Task: estimate the ML-r²SCAN+rVV10 result for amorphous Ge60Te40 (remark: a learned potential made the glass).
Answer: elastic modulus (E) 38 GPa

Task: estimate the ML-r²SCAN+rVV10 result for 1L BiOBr contacted by As(011̄2).
Answer: unrelaxed work of adhesion 0.3 J/m2

Task: estimate the ML-r²SCAN result for KRbGdScC₄O₁₂ (space group P2₁).
Answer: formation energy per atom -2.3 eV/atom

Task: estimate the ML-HSE06 result for LiTl2RuCl6 (space group P-3m1).
Answer: predicted energy band gap 1.9 eV

Task: estimate the ML model of the study of adsorption in HSE06 (starting from r²SCAN's structures) result for the FeNiSb₆ (110) surface (space group Pn3̄).
Answer: H adsorption energy (HSE06) -0.3 eV

Task: estimate the ML-r²SCAN+rVV10 result for amorphous S35Se31Sn34 (remark: a learned potential made the glass).
Answer: energy of formation ΔE_f -0.3 eV/atom

Task: estimate the ML-r²SCAN+rVV10 result for Fm-3m NdTe(100) on Fm-3m BaO(100) (remark: this method failed a lab check).
Answer: work of separation W_sep 0.7 J/m2

Task: estimate the ML-r²SCAN with HSE06 band edges result for La₂Ni₃ deposited on In₂AsP(110) (remark: this method failed a lab check).
Answer: E_c − E_F at the interface -0.2 eV

Q: What does ML-r²SCAN give for SrLa₂Se₄ (space group Pnma) (at 300 K)?
A: The lattice contribution to thermal conductivity in the isotopically pure limit is 1.1 W/(m·K).

Task: estimate the ML-HSE06 result for CdC₂N₂O₃ (space group P4/ncc).
Answer: predicted energy band gap 4.5 eV

Task: estimate the ML-r²SCAN+U result for ordered Al₀.₅In₀.₅F₃ (space group R3̄).
Answer: predicted energy band gap 6.1 eV

Q: What does ML-r²SCAN, quasi-harmonic to first order give for Ca3YZn4 (space group P4/mmm)?
A: The average linear CTE at 300 K (r2SCAN) is 18 ×10⁻⁶ K⁻¹.

Q: What does ML-r²SCAN+rVV10 with HSE06 band edges give for the F4̄3m CuCl(110)/Immm RbO(001) interface, fit 2?
A: The valence band offset of CuCl with respect to RbO is -1.3 eV.

Q: What does ML-r²SCAN+rVV10 give for glassy Sb₅₉Se₂₈As₁₃ (remark: a learned potential made the glass)?
A: The mass density is 5.7 g/cm3.

Q: What does ML-r²SCAN give for Ca₅Cd₂In₅ (space group C2/m)?
A: The electron-phonon resistivity at 300 K is 34 micro-ohm cm.

Q: What does ML-HSE06 give for the Ca₃CoNb₂O₉ (010) surface (space group P2₁/c) (from the bulk band edges)?
A: The E_vac − E_VBM is 6.7 eV.

Task: estimate the ML-r²SCAN+rVV10 with HSE06 band edges result for Zr substituting for Y (Zr_Y) in BaYAgTe₃ (space group Cmcm) (remark: further charges may be stable).
Answer: charge-state transition level (+1/0) referenced to the VBM 0.9 eV

Task: estimate the ML-r²SCAN result for a dilute Ta solute in Cu (space group Fm-3m).
Answer: heat of solution with respect to the pure elemental solute 1.4 eV

Q: What does ML-r²SCAN+rVV10 with HSE06 band edges give for 1L SnS contacted by RuO₂(110) (remark: this method failed a lab check)?
A: The E_c − E_F at the interface is 1.2 eV.

Q: What does ML-r²SCAN with HSE06 band edges give for a missing Mg atom (v_Mg) in Mg₃(BO₃)₂ (space group R3̄c) (in the growth that favours it most) (remark: further charges may be stable)?
A: The E_form (E_F at midgap) is 0.4 eV.

Task: estimate the ML-r²SCAN and r²SCAN+rVV10 result for Ba₂ZnSbAs (space group P2₁/m).
Answer: static relative permittivity 18

Task: estimate the ML-r²SCAN+rVV10 result for the Se–Rb antisite pair in RbGaSe₃ (space group Pm3̄n) (charge: 0).
Answer: E_f (close antisite pair) 2.6 eV

Task: estimate the ML-r²SCAN result for Mo₃Sc/amorphous SiO₂ (remark: a learned potential made the glass; this method failed a lab check).
Answer: metal gate effective work function 3.5 eV

Q: What does ML-r²SCAN give for a-Fe₇₁B₂₅Ni₄ (remark: a learned potential made the glass; the modulus is about 15% above a fully relaxed glass's)?
A: The elastic modulus (E) is 187 GPa.

Task: estimate the ML-r²SCAN result for the MgTi₃Co₄ (101̄7) surface (space group R3̄m).
Answer: vacuum work function 3.9 eV

Q: What does ML-r²SCAN give for crystalline Nb3Ta on amorphous Al2O3 (remark: a learned potential made the glass)?
A: The unrelaxed W_sep is 3.1 J/m2.

Q: What does an ML model of a dielectric-dependent hybrid + spin-orbit coupling give for the junction between CaTiO₃ and LaAlO₃ on a (001) LaAlO₃ substrate (remark: this method failed a lab check)?
A: The valence band offset of CaTiO₃ with respect to LaAlO₃ is 0.2 eV.

Q: What does ML-r²SCAN+rVV10 give for Ba₂SrTa₂O₈ (space group P1)?
A: The modulus of rigidity is 49 GPa.

Task: estimate the ML-r²SCAN result for the (001) surface of AcCrOTe2 (space group C2/m).
Answer: vacuum work function 4.4 eV

Q: What does ML-r²SCAN+rVV10 give for the SrPdS₂ (101) surface (space group I4₁/amd)?
A: The γ_surf is 0.7 J/m2.

Q: What does ML-r²SCAN, with HSE06's ε∞ give for Cu₄Bi₆I₄O₉ (space group P4̄)?
A: The static relative permittivity is 32.

Q: What does ML-r²SCAN+rVV10 give for the PdTiP₈F₂₄ (101̄4) surface (space group R3m)?
A: The γ_surf is 0.1 J/m2.